amorphous Si84Co10Hf6 oxide | ML-r²SCAN+rVV10 (remark: a learned potential made the glass) | formation energy per atom (E_form): -2.94 eV/atom